{"compound": "Rb2LiRhBr6", "space_group": "P-3m1", "method": "ML-r2SCAN+rVV10", "hole effective mass [m0]": 3.08}
{"compound": "CuScOSe", "space_group": "R-3m", "method": "ML-DFT (r2SCAN)", "hole effective mass [m0]": 0.93}